Rough figures, taken from calculations and perturbed at random.

Approximate DFT (r2SCAN) predicts the Em (3D, upper bound) for fluorine interstitial migration in SiC (P63mc, hexagonal, 4H, 1+ charge state) to be about 2.4 eV.
With the approximate HSE06 with spin–orbit coupling functional, the ΔEv (first layer relative to the second layer) for the junction between SiGe (Ge fraction 0.84375) and SiGe (Ge fraction 0.5625) (substrate: Ge(001)) works out to about 0.09 eV.
For N migration by the interstitial mechanism in Si (Fd-3m, diamond-cubic, charge +1) (remark: The lowest form's or the saddle's largest moves, in the smaller cell and then in HSE06, add up to over 0.8 Å, so HSE06's value is less sure), approximate DFT (r2SCAN) gives the Em (3D, upper bound) as 1.08 eV.
Turning to the a-Mg0.7Ta0.3O1.45/GaN heterojunction (remark: a learned potential made the glass), the approximate r2SCAN with hybrid band edges hole barrier height amounts to 2.1 eV.
As for the niobium–carbon complex (Nb_Zr–C_O) in baddeleyite (ZrO2), the association energy for C_O²⁻ + Nb_Zr⁺ → (C_O–Nb_Zr)⁻ (positive = bound) with approximate PBE0 comes out at 1.04 eV.
For the silicon–beryllium complex (Si_Sb–Be_Ga) in GaSb-I, we find the approximate hybrid DFT (HSE06) association energy for neutral pair from neutral constituents (positive = bound) to be -0.6 eV.
Here the ΔEc (top layer relative to the bottom layer) for BN on MoSe2 is given by approximate r2SCAN+rVV10 with HSE06 band edges as 2.65 eV.
The approximate hybrid DFT (HSE06) data give the association energy for neutral pair from neutral constituents (positive = bound) for the zinc–indium complex (Zn_Ga–In_Ga) in cubic GaAs as about 0.38 eV.
For reference, the approximate r2SCAN+rVV10 with HSE06 band edges ΔEc (top layer relative to the bottom layer) for monolayer Mo0.75W0.25S2 stacked on monolayer HfS2 is about 0.72 eV.
Estimated ΔG_seg (bulk → GB) for Sb solute in Ni at 600 K (approximate DFT (r2SCAN)): -0.44 eV.
Here the ΔEv (first layer relative to the second layer) for the junction between MgZnO (Mg fraction 0.125) and MgZnO (Mg fraction 0.25) (substrate: ZnO(0001)) (remark: this method failed a lab check: barrier for holes) is given by approximate HSE06 with spin–orbit coupling as about 0.15 eV.
In the approximate r2SCAN+rVV10 description of tetragonal BaTiO3 (110) on top of cubic CaF2 (110), the work of separation W_sep is 1.26 J m⁻².
Checked the approximate PBE0 association energy for N_O³⁺ + Ta_Hf⁺ → (N_O–Ta_Hf)⁴⁺ (positive = bound) for the tantalum–nitrogen complex (Ta_Hf–N_O) in ordered Hf0.5Zr0.5O2 (Pc, monoclinic, ordered alloy phase) and got about 0.22 eV.
With exchange and correlation described by approximate DFT (r2SCAN), the Em in the (2 0 1) plane (upper bound) for sulfur interstitial migration in Al2O3 (C2/m, monoclinic, θ-phase, 2- charge state) is about 4.65 eV.
